Estimates for ideal, clean interfaces

Pm-3m SrHg(100) on P-3m1 SiTe2(0001)
functional: ML-estimated r2SCAN+rVV10
separation work: 1.82 J/m^2

cubic YB12(111)/rhombohedral CaSnF6(01-12) interface
functional: ML-estimated r2SCAN+rVV10
remark: this method failed a lab check: work of separation
separation work: 0.66 J/m^2

orthorhombic AgCuS(100)/orthorhombic Ag3AsS4(010) interface
functional: ML-estimated r2SCAN+rVV10
separation work: 0.6 J/m^2

cubic TiRu(110)/bcc Na(110) interface
functional: ML-estimated r2SCAN+rVV10
separation work: 1.45 J/m^2

rhombohedral BaGeF6(11-20)/hexagonal CdSe(10-10) interface
functional: ML-estimated r2SCAN+rVV10
separation work: 0.27 J/m^2

tetragonal YSi2(101)/C49 ZrSi2(010) interface
functional: ML-estimated r2SCAN+rVV10
separation work: 2.69 J/m^2

tetragonal AgInSe2(110)/tetragonal CdSnAs2(110) interface
functional: ML-estimated r2SCAN+rVV10
separation work: 1.07 J/m^2

cubic Ba3SnO(111)/rhombohedral CdCl2(0001) interface
functional: ML-estimated r2SCAN+rVV10
remark: this method failed a lab check: work of separation
separation work: 1.16 J/m^2

Fm-3m YSe(100) on C2/m CuAl(10-1)
functional: ML-estimated r2SCAN+rVV10
separation work: 1.66 J/m^2

C40 NbGe2(0001)/bcc V(111) interface
functional: ML-estimated r2SCAN+rVV10
separation work: 4.24 J/m^2

zinc-blende BeTe(110)/rhombohedral SmSI(0001) interface
functional: ML-estimated r2SCAN+rVV10
separation work: 0.17 J/m^2

Ru(0001)/GaN(10−10) stack
functional: ML-estimated r2SCAN+rVV10
remark: this method failed its lab check
ideal work of separation (W_sep): 2.57 J/m^2

orthorhombic antiperovskite Ba3GeO(010)/rhombohedral NaInS2(10-14) interface
functional: ML-estimated r2SCAN+rVV10
separation work: 0.7 J/m^2

CuPd(110)/TiSi(001) stack
functional: ML-estimated r2SCAN+rVV10
remark: this method has passed no lab check, and failed one on pairs that react
ideal work of separation (W_sep): 3.66 J/m^2

fcc Cu(100)/perovskite KMgH3(100) interface
functional: ML-estimated r2SCAN+rVV10
remark: this method failed a lab check: work of separation
separation work: 0.69 J/m^2

Im-3m Li(110) on R-3m Sr2NI(0001)
functional: ML-estimated r2SCAN+rVV10
remark: this method failed a lab check: work of separation
separation work: 0.42 J/m^2